# Values estimated by a neural network for possibly hypothetical materials

| compound | space group | system | method | remark | result |
|---|---|---|---|---|---|
| triclinic Mg1 O6 Sn2 Zn1 | P1, no. 1 | - | ML-r2SCAN+U and HSE06 | - | static relative permittivity 12 |
| cadmium sulfide (10-10)/tungsten carbide interface | - | - | ML-r2SCAN with HSE06 band edges | this method failed a lab check | n-type Schottky barrier height 0.1 eV |
| cubic gallium phosphide (110) on orthorhombic Sr2In2O5(100) | - | - | ML-r2SCAN+rVV10 with HSE06 band edges | - | valence band step from the substrate to the film 0.6 eV |
| orthorhombic Ba1 Pt1 Sr2 | Cmcm, no. 63 | (010) facet | ML-r2SCAN | - | vacuum work function 2.4 eV |
| tetragonal Hf1 Pt1 Zr2 | P4/mmm, no. 123 | (201) facet | ML-r2SCAN | - | γ_surf 1.8 J m-2 |
| trigonal H28PbC23O9 | P-3m1, no. 164 | vacancy on the O sublattice (VO), growth conditions most conducive to defect formation | ML-r2SCAN with HSE06 band edges | further charges may be stable | formation energy for EF in the middle of the band gap 1.8 eV |
| YZrTaO6 | Pc | - | ML-HSE06 | - | static relative permittivity 25 |
| cubic calcium fluoride (110) on BaTaO3(001) (C2/m) | - | - | ML-r2SCAN+rVV10 with HSE06 band edges | - | valence band step from the substrate to the film -6.6 eV |
| amorphous 26.6Nb2O5-41.8TiO2-31.6HfO2 (mol%) | - | - | ML-r2SCAN | a learned potential made the glass | zero-frequency dielectric constant 24 |
| junction between Sr0.5Pb0.5SnO3 and K0.5Na0.5TaO3 on a (001) SrTiO3 substrate | - | - | an ML model of a dielectric-dependent hybrid+SOC | this method failed a lab check | valence band step from the second layer to the first layer 0.9 eV |
| CuCo6In2 | P42/mnm | - | ML-r2SCAN | - | ωp 5.1 eV |
| monoclinic Co1 Ni1 P2 S6 | C2, no. 5 | - | ML-HSE06 | - | predicted electronic band gap 2.8 eV |